# Predictions of a model fitted to DFT for materials that may not exist

Formula  Space group  Case  Theory  Remark  Result
intermetallic CaAlSn₂  No. 123  -  ML-r2SCAN meta-GGA  -  unscreened Drude plasma frequency ħω_p 7.34 eV
strontium lanthanum tungsten nitride (Sr₂LaWN₄)  No. 12  -  ML-r2SCAN meta-GGA  -  reflectivity for light of wavelength 450 nm 22.6 %
intermetallic Mg₅InAg₈Rh₂  No. 99  -  ML-r2SCAN meta-GGA  -  elastic stiffness C44 53.7 GPa
intermetallic PtAgZn  No. 12  -  ML-r2SCAN meta-GGA  -  reflectivity for light of wavelength 650 nm 65.0 %
La (001)/Mo₂B (101) interface  -  -  ML-r2SCAN+rVV10  this method failed a lab check  Young's contact angle 0 °
BaBe₃Ni₄B₄Pt₅  No. 26  -  ML-r2SCAN meta-GGA  -  ε2 at 633 nm 20.2
sodium lithium manganese selenide (NaLiMnSe₂)  No. 156  neutral Mn monovacancy (V_Mn), manganese chemical potential at its upper limit  ML-r2SCAN meta-GGA  -  defect formation energy without geometry optimisation 3.25 eV
mercury cadmium selenide (Hg₂Cd₃Se₅)  No. 152  -  ML-r2SCAN+rVV10 shifted to the HSE06 gap  -  index of refraction at 589 nm 3.13
yttrium bismuth arsenide (Y₃BiAs₂)  No. 164  -  ML-r2SCAN+rVV10  -  interband ε2 averaged over 800–2500 nm 9.2
potassium calcium yttrium telluride (KCa₂YTe₄)  No. 65  Cr on the Te site (Cr_Te), growth conditions giving the lowest defect formation energy  ML-r2SCAN+rVV10 with HSE06 band edges  further charges may be stable  formation energy at the VBM for charge state 0 1.90 eV
barium strontium vanadium fluoride (BaSrVF₆)  No. 163  -  ML-HSE06 hybrid DFT  -  n 1.441
TcGe2  I4/mmm  -  ML-r2SCAN meta-GGA  -  ρλ along the worst axis 17.9 ×10⁻¹⁶ Ω m²
calcium cadmium tin phosphide (CaCdSn₂P₄)  No. 82  for T = 300 K  ML-r2SCAN+rVV10  -  lattice part of the thermal conductivity along c 2.75 W/mK
praseodymium gallium nitride (Pr₃GaN)  No. 221  neutral N monovacancy (V_N)  ML-r2SCAN meta-GGA  4f moments left out  total magnetic moment change ΔM upon vacancy formation -0.002 μB
Y4MgAu  F-43m  -  ML-r2SCAN meta-GGA  -  quasi-static Q_LSPR (−ε1/ε2) at 633 nm 0.12
Pnma Ca2Sn(001) on P-3m1 CaCd2As2(0001)  -  -  ML-r2SCAN+rVV10  -  shortest nearest-neighbor distance across the interface 2.83 angstrom